| formula | symmetry | system | theory | remark | result |
|---|---|---|---|---|---|
| CaZrP2O8 | C2/c, No. 15 | - | ML-HSE06 | without LO-TO splitting | highest optical phonon frequency at Γ 1212 1/cm |
| (111)-oriented Li2HfI6 surface | P-1, No. 2 | - | ML-r2SCAN+rVV10 | - | surface energy γ 0.16 J/m2 |
| Ca16Bi2Pd16Au3 | I-4 | (100) surface | ML-r2SCAN | - | work function 3.18 eV |
| MgNiPuO6 | C2/c, No. 15 | - | ML-r2SCAN+U+rVV10 | - | average linear thermal expansion coefficient at 300 K 7.8 ×10⁻⁶ K⁻¹ |
| a-Ge4Se12Te84 | - | - | ML-r2SCAN with HSE06's shift | a learned potential made the glass; this method failed a lab check | predicted Tauc band gap 0.53 eV |
| interface of PbGeO3 with AgNb0.5Ta0.5O3, pseudomorphic on SrTiO3(001) | - | - | an ML model of a dielectric-dependent hybrid + SOC | this method failed a lab check | ΔE_v (PbGeO3 relative to AgTa0.5Nb0.5O3) 0.07 eV |
| cubic PtP2(110) on top of orthorhombic SrZrO3(001), coincidence cell 3 | - | - | ML-r2SCAN+rVV10 with HSE06 band edges | - | ΔE_v (PtP2 relative to SrZrO3) 2.91 eV |
| a-Ta0.5Y0.35Zr0.15O2.075 | - | - | ML-r2SCAN+rVV10 | a learned potential made the glass | density ρ 6.90 g/cm³ |
| (31-1)-oriented TaCoSi2 surface | C2/m, No. 12 | - | ML-RPBE | - | adsorption energy of atomic hydrogen at the GGA-RPBE level -0.49 eV |
| MgZnZrO4 | Imma, No. 74 | for T = 300 K | ML-r2SCAN | - | isotopically pure lattice thermal conductivity 10.4 W m⁻¹ K⁻¹ |
| Cd3GaSbSe2S | Pmm2, No. 25 | S-site N (NS) | ML-r2SCAN with HSE06 band edges | further charges may be stable | (0/-) defect level above the top of the valence band 0.01 eV |
| Fr2Co2O5 | Cmcm, No. 63 | - | ML-r2SCAN | - | bulk modulus K 29.7 GPa |
| monolayer PtSe2 on Tl(0001) | - | - | ML-r2SCAN+rVV10 | - | unrelaxed interfacial cleavage energy 0.59 J/m2 |
| 2L-NbTe3 | - | - | ML-r2SCAN+rVV10 | this method failed a lab check | interfacial work of separation 0.409 J/m2 |
| amorphous Si47La19N18B16 oxynitride with 11% N | - | - | ML-r2SCAN+rVV10 | a learned potential made the glass | formation energy per atom (E_form) -2.71 eV per atom |
| Co8Al23Au | Imma, No. 74 | - | ML-r2SCAN | - | rigidity modulus 84 GPa |